Values estimated by a neural network.

amorphous Ta64Sb14Ti12W10 oxide; ML-r²SCAN+rVV10 (remark: a learned potential made the glass); gravimetric density: 6.70 g/cm3
monoclinic MgGaHfN3 (Cc); ML-r2SCAN meta-GGA; high-frequency relative permittivity: 5.36
a-Si0.91Y0.09O1.45N0.34; ML-r²SCAN with HSE06's shift (remark: a learned potential made the glass; this method failed a lab check); predicted optical gap E_opt from Tauc extrapolation: 5.52 eV
BaCaO2 (R-3m), at 300 K; ML-r²SCAN+rVV10; isotopically pure κph: 3.5 W/(m·K)
cubic PdNiTe2 (I-43m); ML-r²SCAN+rVV10; bulk modulus B0: 75 GPa
Si(001)/LaIr2 interface; ML-r²SCAN with HSE06 band edges (remark: this method failed a lab check); Schottky barrier height for electrons: 0.50 eV
InAlP (In fraction 0.375)/ZnSSe (Se fraction 0.75) (substrate: In0.5Ga0.5P(001)); ML-HSE06 + SOC (remark: this method failed a lab check); electron barrier from In0.375Al0.625P into ZnS0.25Se0.75: 0.01 eV
orthorhombic Na3SmBr6 (Fddd); ML-r²SCAN+rVV10 (remark: 4f levels left out); predicted energy gap: 4.60 eV
rhombohedral LiZn4P3(10-11) (R-3m); an ML model of the study of adsorption in HSE06+D4 (starting from r²SCAN+D4's structures); ΔE_ads(CO) at the HSE06-D4 level: -0.35 eV
trigonal Zr2Ti10Mn14InAu(0001) (P3m1); ML-r2SCAN meta-GGA; surface energy per unit area: 1.85 J/m²
Ni66Zr5C29 metallic glass (at.%, 2.503 g/cc); ML-r²SCAN+rVV10 (remark: a learned potential made the glass); tensile modulus: 198 GPa
tetragonal Ba2Cu4AlSi3 (P-4m2); ML-r2SCAN meta-GGA; unscreened plasma frequency: 4.63 eV
tetragonal Cu2HgMgTe3Se (I4/mmm); ML-HSE06 hybrid DFT; predicted energy gap: 0.00 eV
TiRuO3 (R3c); ML-r2SCAN meta-GGA (remark: without LO-TO splitting); top zone-centre optical mode: 675 cm^-1
monoclinic Ag2ZnIn2S5 (Cm), H interstitial; an ML model of the study of a defect (r²SCAN, against HSE06's band edges) (remark: further charges may be stable); defect formation energy for a midgap Fermi level, minimized over the allowed atomic chemical potentials: 0.98 eV
a-Ta2O5–GeO2–La2O3–Al2O3 (44.1 mol% Ta2O5, 30.5 mol% GeO2, 13.6 mol% La2O3, 11.9 mol% Al2O3); ML-r²SCAN+rVV10 (remark: a learned potential made the glass); formation energy relative to the pure elements: -2.97 eV/atom